Predictions of a model fitted to DFT for real and hypothetical materials (not first-principles results):

Fm-3m HfB12(100) on P63/mmc NbSe2(0001) by ML-r2SCAN+rVV10 (remark: this method failed a lab check) => work per unit area to separate the interface into two free surfaces 1.21 J/m^2
Cu6MnGa in #166, (11-26)-oriented surface by ML-r2SCAN meta-GGA => work function 4.43 eV
a-Sc0.8Ca0.2O1.4 deposited on gallium nitride by ML-r2SCAN with hybrid band edges (remark: a learned potential made the glass; this method failed a lab check) => electron barrier height 1.75 eV
Ca2GeO4 in Cmcm, (011) surface, from the bulk band edges by ML-HSE06 hybrid DFT => VBM depth below vacuum 6.43 eV
melt-quenched amorphous Ge11Si12Te77 by ML-r2SCAN+D3 (remark: a learned potential made the glass) => estimated Eg excluding tail states 1.03 eV
BaSiS3 in #62 by ML-r2SCAN meta-GGA => shear modulus 18.6 GPa
Sr3SnSe4 in Pmm2 by ML-r2SCAN+rVV10 => enthalpy of formation -1.87 eV per atom
Sr2V2Si3Ni3O16 in #217, (211)-oriented surface, from the bulk band edges by ML-HSE06 hybrid DFT => VBM depth below vacuum 7.92 eV